Estimates, from a fitted model

Just to confirm, the room-temperature ML-estimated high-frequency dielectric constant of LaTaS4 is 8.